Formula	Space group	System	Theory	Result
Ba4In2Te2S5	P2/m	at 300 K	ML-r²SCAN+rVV10	lattice thermal conductivity κ_l in the absence of isotopic disorder 1.26 W/m·K
Ta4Bi6RuO21	Cm	at 300 K	ML-r2SCAN	lattice thermal conductivity κ_l in the absence of isotopic disorder 1.62 W/m·K
Sr2SnO4	Ama2	-	ML-r2SCAN	r2SCAN-BTE orientationally averaged lattice thermal conductivity at 300 K in the isotopically pure limit 2.13 W/m·K
LiMg2F5	Cmcm	-	ML-r2SCAN	r2SCAN-BTE orientationally averaged lattice thermal conductivity at 300 K in the isotopically pure limit 6.6 W/m·K
ZnSbGaTe4	I-4	temperature: 300	ML-r2SCAN	r2SCAN-BTE orientationally averaged lattice thermal conductivity at 300 K in the isotopically pure limit 1.54 W/m·K
CaAl2S4	Pmmn	at 300 K	ML-r²SCAN+rVV10	lattice thermal conductivity κ_l in the absence of isotopic disorder 4.2 W/m·K
MnTe4O5	I-4m2	temperature: 300	ML-r2SCAN	r2SCAN-BTE orientationally averaged lattice thermal conductivity at 300 K in the isotopically pure limit 1.20 W/m·K
Zn3TlPS3	R3m	temperature: 300	ML-r²SCAN+rVV10	r2SCAN-BTE orientationally averaged lattice thermal conductivity at 300 K in the isotopically pure limit 9.7 W/m·K
K3BaCu7Te6	C2/m	at 300 K	ML-r2SCAN	lattice thermal conductivity κ_l in the absence of isotopic disorder 0.62 W/m·K
YAg3As2S8	P4/nmm	at 300 K	ML-r2SCAN	lattice thermal conductivity κ_l in the absence of isotopic disorder 0.50 W/m·K
H3IrO3	P42/mnm	at 300 K	ML-r2SCAN	lattice thermal conductivity κ_l in the absence of isotopic disorder 15.2 W/m·K
Cs2Mg3Zn3Si4As10	Pmc21	-	ML-r²SCAN+rVV10	r2SCAN-BTE orientationally averaged lattice thermal conductivity at 300 K in the isotopically pure limit 1.93 W/m·K
GaScW2O8	C2/m	at 300 K	ML-r²SCAN+U	lattice thermal conductivity κ_l in the absence of isotopic disorder 3.13 W/m·K
HgAlSbTe	Pca21	temperature: 300	ML-r2SCAN	r2SCAN-BTE orientationally averaged lattice thermal conductivity at 300 K in the isotopically pure limit 0.95 W/m·K
KScSe2	Imm2	-	ML-r²SCAN+rVV10	r2SCAN-BTE orientationally averaged lattice thermal conductivity at 300 K in the isotopically pure limit 3.4 W/m·K
La2AgHPd2F16	P21/c	at 300 K	ML-r2SCAN	lattice thermal conductivity κ_l in the absence of isotopic disorder 1.00 W/m·K